# Machine-learning estimates for real and hypothetical materials (not simulated directly)

an ML model of a dielectric-dependent hybrid + spin-orbit coupling run on KTaO3/Ca0.5Ba0.5TiO3 heterostructure, pseudomorphic on CaHf0.75Ti0.25O3(001) (remark: this method failed a lab check) finished: electron barrier from the first layer into the second layer = -0.1 eV
an ML model of a dielectric-dependent hybrid + spin-orbit coupling run on SrGe0.25Ti0.75O3/AgTaO3 heterostructure, pseudomorphic on NaSbO3(001) (remark: this method failed a lab check) finished: electron barrier from the first layer into the second layer = 0.0 eV
an ML model of a dielectric-dependent hybrid + spin-orbit coupling run on PbTiO3/Pb0.5Sr0.5HfO3 heterostructure, pseudomorphic on Sr0.5Pb0.5ZrO3(001) (remark: this method failed a lab check) finished: electron barrier from the first layer into the second layer = 1.7 eV
an ML model of a dielectric-dependent hybrid + spin-orbit coupling run on K0.5Na0.5Ta0.5Nb0.5O3/Bi0.5Y0.5ScO3 heterostructure, pseudomorphic on La0.5Y0.5ScO3(001) (remark: this method failed a lab check) finished: electron barrier from the first layer into the second layer = 1.6 eV
an ML model of a dielectric-dependent hybrid + spin-orbit coupling run on β-In0.5Al0.5GaO3/β-Al0.25In0.5Ga1.25O3 heterostructure, pseudomorphic on β-Ga2O3(−201) (remark: this method failed a lab check) finished: electron barrier from the first layer into the second layer = -0.1 eV
an ML model of a dielectric-dependent hybrid + spin-orbit coupling run on PbGe0.75Hf0.25O3/SrGeO3 heterostructure, pseudomorphic on NdGaO3(001) (remark: this method failed a lab check) finished: electron barrier from the first layer into the second layer = -1.6 eV
an ML model of a dielectric-dependent hybrid + spin-orbit coupling run on PbGe0.25Hf0.75O3/SrZrO3 heterostructure, pseudomorphic on SrSn0.75Zr0.25O3(001) (remark: this method failed a lab check) finished: electron barrier from the first layer into the second layer = 1.4 eV
an ML model of a dielectric-dependent hybrid + spin-orbit coupling run on AgNb0.75Ta0.25O3/Ba0.5Ca0.5Sn0.25Ge0.75O3 heterostructure, pseudomorphic on NdScO3(001) (remark: this method failed a lab check) finished: electron barrier from the first layer into the second layer = -0.6 eV
an ML model of a dielectric-dependent hybrid + spin-orbit coupling run on SrHfO3/YIn0.75Sc0.25O3 heterostructure, pseudomorphic on SrZr0.75Sn0.25O3(001) (remark: this method failed a lab check) finished: electron barrier from the first layer into the second layer = -0.5 eV
an ML model of a dielectric-dependent hybrid + spin-orbit coupling run on β-Ga1.5In0.5O3/β-Ga0.5Al1.5O3 heterostructure, pseudomorphic on β-In0.25Ga1.75O3(−201) (remark: this method failed a lab check) finished: electron barrier from the first layer into the second layer = 1.2 eV
an ML model of a dielectric-dependent hybrid + spin-orbit coupling run on La0.5Bi0.5Al0.75Sc0.25O3/YBiO3 on KNbO3(001) (remark: this method failed a lab check) finished: electron barrier from the first layer into the second layer = 0.3 eV
an ML model of a dielectric-dependent hybrid + spin-orbit coupling run on PbSnO3/AgNbO3 heterostructure, pseudomorphic on BiIn0.75Lu0.25O3(001) (remark: this method failed a lab check) finished: electron barrier from the first layer into the second layer = -0.6 eV
an ML model of a dielectric-dependent hybrid + spin-orbit coupling run on β-Al1.25In0.25Ga0.5O3/β-Al0.5In0.25Ga1.25O3 heterostructure, pseudomorphic on β-Ga2O3(001) (remark: this method failed a lab check) finished: electron barrier from the first layer into the second layer = -0.5 eV
an ML model of a dielectric-dependent hybrid + spin-orbit coupling run on β-Ga0.5Al1.5O3/β-Ga1.75In0.25O3 heterostructure, pseudomorphic on β-Al0.5In0.25Ga1.25O3(010) (remark: this method failed a lab check) finished: electron barrier from the first layer into the second layer = -1.7 eV
an ML model of a dielectric-dependent hybrid + spin-orbit coupling run on KTaO3/KTa0.25Nb0.75O3 on PbHfO3(001) (remark: this method failed a lab check) finished: electron barrier from the first layer into the second layer = -0.6 eV
an ML model of a dielectric-dependent hybrid + spin-orbit coupling run on KTa0.5Nb0.5O3/PbTiO3 on YScO3(001) (remark: this method failed a lab check) finished: electron barrier from the first layer into the second layer = 0.2 eV
an ML model of a dielectric-dependent hybrid + spin-orbit coupling run on β-AlGa0.75In0.25O3/β-Al0.5In0.25Ga1.25O3 heterostructure, pseudomorphic on β-In0.25Ga1.75O3(001) (remark: this method failed a lab check) finished: electron barrier from the first layer into the second layer = -0.3 eV
an ML model of a dielectric-dependent hybrid + spin-orbit coupling run on β-Al0.25In0.5Ga1.25O3/β-AlGa0.5In0.5O3 heterostructure, pseudomorphic on β-Ga2O3(001) (remark: this method failed a lab check) finished: electron barrier from the first layer into the second layer = 0.3 eV
an ML model of a dielectric-dependent hybrid + spin-orbit coupling run on PbTiO3/Pb0.5Sr0.5SnO3 heterostructure, pseudomorphic on SrZr0.25Ti0.75O3(001) (remark: this method failed a lab check) finished: electron barrier from the first layer into the second layer = 0.4 eV
an ML model of a dielectric-dependent hybrid + spin-orbit coupling run on BaTi0.25Hf0.75O3/PbSnO3 heterostructure, pseudomorphic on Ba0.5Ca0.5ZrO3(001) (remark: this method failed a lab check) finished: electron barrier from the first layer into the second layer = -0.8 eV
an ML model of a dielectric-dependent hybrid + spin-orbit coupling run on SrHf0.75Zr0.25O3/BiAlO3 heterostructure, pseudomorphic on Sr0.5Ca0.5Hf0.25Sn0.75O3(001) (remark: this method failed a lab check) finished: electron barrier from the first layer into the second layer = -2.4 eV
an ML model of a dielectric-dependent hybrid + spin-orbit coupling run on β-Ga1.25Al0.75O3/β-Al1.25In0.25Ga0.5O3 heterostructure, pseudomorphic on β-Al0.25Ga1.75O3(010) (remark: this method failed a lab check) finished: electron barrier from the first layer into the second layer = -0.1 eV
an ML model of a dielectric-dependent hybrid + spin-orbit coupling run on Pb0.5Ca0.5TiO3/CaSn0.75Hf0.25O3 heterostructure, pseudomorphic on LSAT(001) (remark: this method failed a lab check) finished: electron barrier from the first layer into the second layer = 1.6 eV
an ML model of a dielectric-dependent hybrid + spin-orbit coupling run on Ag0.5K0.5SbO3/AgSbO3 heterostructure, pseudomorphic on K0.5Na0.5NbO3(001) (remark: this method failed a lab check) finished: electron barrier from the first layer into the second layer = 0.0 eV
an ML model of a dielectric-dependent hybrid + spin-orbit coupling run on β-AlGaO3/β-Al0.5In0.5GaO3 on β-Al0.75Ga1.25O3(001) (remark: this method failed a lab check) finished: electron barrier from the first layer into the second layer = -1.1 eV
an ML model of a dielectric-dependent hybrid + spin-orbit coupling run on PbHfO3/Pb0.5Ba0.5ZrO3 heterostructure, pseudomorphic on BaHf0.5Sn0.5O3(001) (remark: this method failed a lab check) finished: electron barrier from the first layer into the second layer = 0.7 eV
an ML model of a dielectric-dependent hybrid + spin-orbit coupling run on KNb0.5Sb0.5O3/NaSbO3 on SrTiO3(001) (remark: this method failed a lab check) finished: electron barrier from the first layer into the second layer = -1.9 eV
an ML model of a dielectric-dependent hybrid + spin-orbit coupling run on β-In0.25Al0.75GaO3/β-AlGaO3 heterostructure, pseudomorphic on β-AlIn0.25Ga0.75O3(010) (remark: this method failed a lab check) finished: electron barrier from the first layer into the second layer = 0.6 eV
an ML model of a dielectric-dependent hybrid + spin-orbit coupling run on BaTiO3/Sr0.5Ca0.5Sn0.25Ti0.75O3 heterostructure, pseudomorphic on K0.5Ag0.5TaO3(001) (remark: this method failed a lab check) finished: electron barrier from the first layer into the second layer = 0.3 eV
an ML model of a dielectric-dependent hybrid + spin-orbit coupling run on β-Ga1.75In0.25O3/β-AlGa0.75In0.25O3 heterostructure, pseudomorphic on β-Al1.5Ga0.5O3(−201) (remark: this method failed a lab check) finished: electron barrier from the first layer into the second layer = 0.7 eV
an ML model of a dielectric-dependent hybrid + spin-orbit coupling run on SrSnO3/SrGeO3 on Ba0.5Pb0.5Zr0.5Ge0.5O3(001) (remark: this method failed a lab check) finished: electron barrier from the first layer into the second layer = -1.5 eV
an ML model of a dielectric-dependent hybrid + spin-orbit coupling run on KSbO3/KSb0.25Nb0.75O3 heterostructure, pseudomorphic on BaTiO3(001) (remark: this method failed a lab check) finished: electron barrier from the first layer into the second layer = 2.0 eV